Predictions of a model fitted to DFT (not simulated directly)

## Rb₄AsSeS₅ (#11)
ML-r²SCAN+rVV10 results
shear modulus: 8.1 GPa

## ReAg₈Ge₇Ti₈P₂₄ (#8)
ML-r2SCAN meta-GGA results
shear modulus: 45.7 GPa

## ThSe₂ (#164)
ML-r²SCAN+U+rVV10 results
shear modulus: 13.9 GPa

## BeTa4C5 (I4/m)
ML-r2SCAN meta-GGA results
shear modulus: 227 GPa

## Cu₃BSe₂Te₂ (#161)
ML-r2SCAN meta-GGA results
shear modulus: 19.0 GPa

## Mg₂Zr₃ZnIr₆O₁₈ (#69)
ML-r²SCAN+U results
shear modulus: 62 GPa

## Li₄Be₂Ge₂Te₇Se (#82)
ML-r²SCAN+rVV10 results
shear modulus: 15.9 GPa

## SiAl₁₂ (#148)
ML-r2SCAN meta-GGA results
shear modulus: 34.1 GPa